Machine-learning estimates, not calculations

formula; case; method; remark; triple acceptor level (2-/3-) below Ec [eV]
4H-SiC; substitutional strontium impurity at the silicon site neighboring a substitutional scandium impurity at the silicon site (Sr_Si–Sc_Si); ML-estimated DFT-HSE06; shallow levels aren't counted; 0.98